Output of a DFT surrogate:

formula	space group	theory	result
Li4HfS4	Pnma	ML-HSE06	predicted smallest direct gap 4.24 eV
GaAs1−xPx (x = 0.25)/In0.25Al0.75As0.75Sb0.25 (substrate: GaAs(001))	-	ML-HSE06 + spin-orbit coupling	predicted energy gap of In0.25Al0.75As0.75Sb0.25 1.27 eV
ScVCr2N4	Pmc21	ML-r²SCAN	modulus of elasticity 422 GPa
Ba2Pd2Zn3	C2/m	ML-r²SCAN	spin-orbit-corrected cohesive energy E_coh 2.88 eV per atom
GdCrTeO6	P-31c	ML-r²SCAN+U	energy separation to the next valence band of the same spin 0.000 eV
Zr2NiAu2	P-62m	ML-r²SCAN	Js 0.037 T
Sc5CrCo9Pd3Rh3	Pmm2	ML-r²SCAN	largest local moment 2.59 Bohr magnetons
C14H10N2Se	C2/c	ML-r²SCAN+rVV10 and r²SCAN	mean polar LO phonon energy 34.1 meV